CaLaPt8B2 (P6/mmm); ML-r²SCAN; largest intraband plasma frequency 5.0 eV
Zn₄PdCa₅ (P3̄1m); ML-r²SCAN; largest intraband plasma frequency 5.2 eV
GaIr₄Be₃ (Pmmm); ML-r²SCAN; largest intraband plasma frequency 7.9 eV
GdMg₉Ag₄GeRh₃ (Pmm2); ML-r²SCAN; largest intraband plasma frequency 4.4 eV
Sr5Sn2Bi (I4/mcm); ML-r²SCAN+rVV10; largest intraband plasma frequency 0.4 eV
Bi₄PtIn₂ (R3̄m); ML-r²SCAN; largest intraband plasma frequency 5.5 eV
TbIrSi3 (Cmm2); ML-r²SCAN; largest intraband plasma frequency 4.6 eV
Pd₃Cu₃S₈ (R3̄m); ML-r²SCAN; largest intraband plasma frequency 2.4 eV
SnRaP (P2₁/m); ML-r²SCAN+rVV10; largest intraband plasma frequency 3.9 eV
Tm₃Sn₃GePt₄ (Immm); ML-r²SCAN; largest intraband plasma frequency 4.0 eV
AlIr₃Sr₂Si₄ (P4̄m2); ML-r²SCAN; largest intraband plasma frequency 5.2 eV
La₉SbPSe₇ (I4/mmm); ML-r²SCAN+rVV10; largest intraband plasma frequency 4.1 eV